Estimated by a model fitted to DFT

Compound & Functional & W_sep [J/m²] \\
\hline
HgIn (11-20) on YbSi2 (11-21) & ML-estimated r2SCAN+rVV10 & 1.35 \\
Pnma LaLuO3(111) on R-3m RbTbSe2(10-14) & ML-estimated r2SCAN+rVV10 & 0.98 \\